Neural-network predictions for known or invented materials (not simulated directly)

Within ML-r²SCAN+rVV10, rhombohedral MgAl2Se4 (0001)/cubic InP (110) (remark: this method failed a lab check) is found to have an ideal work of separation of 0.21 J/m². a WS2 monolayer channel with an a-Sm0.9Al0.1O1.5 dielectric was studied in ML-r²SCAN with hybrid band edges (remark: a learned potential made the glass; this method failed a lab check; 4f levels left out), where its conduction band offset (CBO, barrier for electrons) equals 3.01 eV. the Ca2In/H-terminated diamond (110) interface was studied in ML-r²SCAN with HSE06 band edges (remark: this method failed a lab check), where its n-type barrier height equals 4.06 eV. Within ML-r²SCAN with HSE06 band edges, the PtSn/CdZnTe2 (001) interface (remark: this method failed a lab check) is found to have an n-type barrier height of 0.69 eV. Ba2Sr2In6BP2Ru2 in #12 was studied in ML-r2SCAN, where its plasma frequency equals 2.80 eV. Within ML-r²SCAN+rVV10, Bi0.63Sn0.37O1.685 glass (remark: a learned potential made the glass) is found to have a Young's modulus E of 63 GPa. Tb(SO4)(OH) in #14 was studied in ML-HSE06, where its high-frequency dielectric constant equals 2.90. Within ML-r2SCAN, a neutral missing tellurium atom in Ag2Te4AsPPt2 in #36 (Te-rich growth conditions) is found to have a formation energy E_f of 1.25 eV. Te0.76Ta0.24O2.12 glass was studied in an ML model of a learned potential, where its mass density equals 5.14 g cm⁻³. Al0.59B0.28Ge0.13O1.565 glass was studied in ML-r²SCAN+rVV10 (remark: a learned potential made the glass), where its Young's modulus E equals 112 GPa. a 4H-SiC channel with an a-B0.9P0.1O1.5 dielectric was studied in ML-r²SCAN with hybrid band edges (remark: a learned potential made the glass; this method failed a lab check), where its conduction band offset (CBO, barrier for electrons) equals 3.97 eV. Within ML-r²SCAN+rVV10, As19Lu61Se20 glass (remark: a learned potential made the glass) is found to have a Young's modulus E of 73 GPa. Rb2Be2Ge2B7 in #34 was studied in ML-r2SCAN (remark: without LO-TO splitting), where its highest-frequency Γ mode without LO–TO splitting equals 1236 cm^-1. Within ML-r²SCAN+rVV10 with HSE06 band edges, Cr (110) on a ZnWO4 (010) substrate is found to have an n-type barrier height of 0.41 eV. Within ML-DD-r²SCANH with spin-orbit coupling, ordered AlSb0.25P0.75 in #38 is found to have a predicted E_g of 1.27 eV. In0.375Ga0.625As0.8125P0.1875/In0.3125Al0.6875As on GaAs(110) was studied in ML-HSE06 + spin-orbit coupling (remark: this method failed a lab check), where its conduction-band edge of the second layer above that of the first layer equals 0.28 eV. Within ML-r2SCAN, Ti2W2C3 in #12 is found to have a heat of formation of -0.58 eV atom⁻¹. Within ML-DD-RSH-CAM, a missing sulfur atom in iron thiogallate (FeGa2S4) in #121 (remark: further charges may be stable) is found to have a (+1/0) CTL above the VBM of 1.23 eV. Si0.57B0.43OxNy glass (N/(N+O) = 0.85) was studied in ML-r2SCAN (remark: a learned potential made the glass), where its DC dielectric constant equals 7.01. Al0.64Mg0.18Lu0.09P0.09O1.5 glass was studied in ML-r²SCAN+rVV10 (remark: a learned potential made the glass), where its E_form equals -3.17 eV atom⁻¹. NaSrB5O6(OH)6·5H2O in P-1 was studied in ML-HSE06, where its predicted E_g equals 7.09 eV. Rb4Na2Au4Se2S5 in #36 was studied in ML-r²SCAN+rVV10, where its hole effective mass m_h* equals 2.34 m₀. Y2SiTe in #166 was studied in ML-rev-vdW-DF2, where its heat of formation equals -1.15 eV atom⁻¹. The (110) surface of Al2GeO in I-42d was studied in ML-r2SCAN, where its work function Φ equals 4.39 eV.